Estimates for ideal, clean interfaces

formula & functional & remark & interface separation energy [J/m2] \\
\hline
film of hexagonal FeSn (10$\bar{1}$0) on tetragonal PdHg (110) & ML-estimated r2SCAN+rVV10 & - & 2.06 \\
film of γ′-Cu$_{3}$Al (100) on C15 NdMg$_{2}$ (111) & ML-estimated r2SCAN+rVV10 & - & 2.36 \\
P6/mmm ThNi2(0001) on R-3m Ge4As2Te7(0001) & ML-estimated r2SCAN+rVV10 & this method failed a lab check: work of separation & 2.08 \\
film of cubic ZrB$_{12}$ (111) on hexagonal LiO (0001) & ML-estimated r2SCAN+rVV10 & this method failed a lab check: work of separation & 1.05 \\